Surrogate-model predictions

When Y at a site normally held by Hf paired with one Be atom in place of a host Hf atom at nearest-neighbour distance in monoclinic HfO2 [P21/c] is calculated with ML-HSE06 (remark: shallow levels aren't counted), the transition level above valence band (+2/+1) is 0.18 eV.
We ran surrogate HSE06 on interstitial Cl immediately neighbouring substitutional Ti on the Si site in 4H-SiC [P63mc] (remark: shallow levels aren't counted) and found that its +1/0 level, VBM-referenced is 2.35 eV.